# Neural-network predictions for possibly hypothetical materials (not first-principles results)

We ran ML-r²SCAN+rVV10 on BaAg₂SnSe₃S in P1 and found that its estimated bandgap volume deformation potential αV is 1.98 eV.

When Ag₂CdSiSe₄ in C2 is calculated with ML-r2SCAN, the estimated bandgap volume deformation potential αV is -2.50 eV.

When Ag₃LiS₂ in R32 is calculated with ML-r2SCAN, the estimated bandgap volume deformation potential αV is 0.19 eV.

When Ca₂Bi₂O₂Se₃ in C2/m is calculated with ML-r2SCAN, the estimated bandgap volume deformation potential αV is 2.16 eV.

When Cs₅Rb₅Ta₂N₈F₄ in P1 is calculated with ML-r2SCAN, the estimated bandgap volume deformation potential αV is -3.05 eV.

We ran ML-r2SCAN on CuScTeS in C2/m and found that its estimated bandgap volume deformation potential αV is 2.21 eV.

When C4H2K2O4 in P21/c is calculated with ML-r²SCAN+rVV10, the estimated bandgap volume deformation potential αV is 0.72 eV.

When Sr₂PrTaO₆ in P2₁/c is calculated with ML-r2SCAN (remark: 4f levels left out), the estimated bandgap volume deformation potential αV is -1.82 eV.